Surrogate-model predictions

When a BaCu4S3(010) (Cmcm)/germanium(100) (Fd-3m) junction is calculated with ML-predicted r2SCAN+rVV10, the work of separation is 0.88 J/m². When a ThGe(100) (Fm-3m)/Ca3PN(100) (Pm-3m) junction is calculated with ML-predicted r2SCAN+rVV10 (remark: this method failed a lab check: work of separation), the work of separation is 1.41 J/m². When a zinc(10-10) (P63/mmc)/Cu6Sn5(110) (C2/c) junction is calculated with ML-predicted r2SCAN+rVV10, the work of separation is 1.74 J/m². We ran ML-predicted r2SCAN+rVV10 on a TbHg(100) (Pm-3m)/dicobalt boride (110) (I4/mcm) junction and found that its work of separation is 4.16 J/m². We ran ML-predicted r2SCAN+rVV10 on a HfIr3(100) (Pm-3m)/nickel germanide (011) (Pnma) junction and found that its work of separation is 4.06 J/m². We ran ML-predicted r2SCAN+rVV10 on a barium triselenide (100) (P-421m)/strontium fluoride (111) (Fm-3m) junction and found that its work of separation is 0.4 J/m². We ran ML-predicted r2SCAN+rVV10 on a cobalt monosilicide (100) (P213)/SrCuAs(10-12) (P63/mmc) junction (remark: this method failed a lab check: work of separation) and found that its work of separation is 1.78 J/m². We ran ML-predicted r2SCAN+rVV10 on a LaRh2(110) (Fd-3m)/niobium-tin(100) (Pm-3n) junction and found that its work of separation is 4.03 J/m². When Fm-3m HfN(100) on R-3m Ca2PI(10-14) is calculated with ML-predicted r2SCAN+rVV10 (remark: this method failed a lab check: work of separation), the work of separation is 0.85 J/m². We ran ML-predicted r2SCAN+rVV10 on a Ta2Se3(10-1) (P21/m)/aluminum fluoride (01-12) (R-3c) junction (remark: this method failed a lab check: work of separation) and found that its work of separation is 0.27 J/m². We ran ML-predicted r2SCAN+rVV10 on a La2BiO2(101) (I4/mmm)/chromium aluminum carbide (0001) (P63/mmc) junction and found that its work of separation is 2.23 J/m². When Re(0001) on LaGaO3(010) (orthorhombic perovskite structure) is calculated with ML-predicted r2SCAN+rVV10 (remark: this method failed a lab check: a work of adhesion's change between two substrates), the work of separation is 2.54 J/m².